Predictions of a model fitted to DFT (not calculations).

We ran ML-r2SCAN+rVV10 with HSE06 band edges on the Hf-terminated SrHfO3(010) (orthorhombic perovskite type)–Pd(111) interface and found that its Ec − EF at the interface is 3.21 eV.